A fitted model's guesses for possibly hypothetical materials.

crystal; functional; remark; result
HgCdTe2(001) [zincblende (100)]/HfSiO4(110) heterojunction; ML-r2SCAN+rVV10 with HSE06 band edges; -; CBM of HgCdTe2 relative to HfSiO4 -2.40 eV
InN(10-10)/LaTaO4(100) heterojunction; ML-r2SCAN+rVV10 with HSE06 band edges; -; CBM of InN relative to LaTaO4 -2.24 eV
I23 Bi12SiO20(100) on P63mc ZnO(11-20); ML-r2SCAN+rVV10 with HSE06 band edges; -; CBM of Bi12SiO20 relative to ZnO 0.82 eV
Cu2GeS3(010)/MgCl2(0001) heterojunction; ML-r2SCAN+rVV10 with HSE06 band edges; -; CBM of Cu2GeS3 relative to MgCl2 -2.62 eV
SnO2(110)/Y2Ge2O7(001) heterojunction; ML-r2SCAN+rVV10 with HSE06 band edges; -; CBM of SnO2 relative to Y2Ge2O7 -2.80 eV
Ba4As2O(001)/InSe(0001) (P63/mmc) heterojunction; ML-r2SCAN+rVV10 with HSE06 band edges; -; CBM of Ba4As2O relative to InSe 1.27 eV
Na2S(110)/Sr3SiO5(110) heterojunction; ML-r2SCAN+rVV10 with HSE06 band edges; -; CBM of Na2S relative to Sr3SiO5 -2.04 eV
KBr(100)/Ho2O3(110) heterojunction; ML-r2SCAN+rVV10 with HSE06 band edges; 4f levels left out; CBM of KBr relative to Ho2O3 -0.56 eV
CaS(100)/cubic ZnS(100) heterojunction; ML-r2SCAN+rVV10 with HSE06 band edges; -; CBM of CaS relative to ZnS -0.34 eV
BiOF(001)/rhombohedral GeTe(11-20) heterojunction; ML-r2SCAN+rVV10 with HSE06 band edges; -; CBM of BiOF relative to GeTe 0.13 eV
Mg3P2O8(011)/Ca4Bi2O(001) heterojunction; ML-r2SCAN+rVV10 with HSE06 band edges; -; CBM of Mg3P2O8 relative to Ca4Bi2O 0.71 eV
LaYO3(100)/rhombohedral GeS(11-20) heterojunction; ML-r2SCAN+rVV10 with HSE06 band edges; -; CBM of LaYO3 relative to GeS 2.25 eV